Surrogate-model predictions

diamond, Ru(C) diffusing via V(C) with charge 0 by ML-HSE06 -> migration enthalpy 8.37 eV